Rough figures, taken from calculations and perturbed at random

| Compound | Symmetry | Case | Method | Energy lowering upon pairing, Mg_Hf(-2) + Si_Hf(0) → Mg_Hf–Si_Hf(-2) [eV] |
|---|---|---|---|---|
| o-HfO2 | Pca21 | Mg_Hf-Si_Hf pair | approximate HSE06 | 0.42 |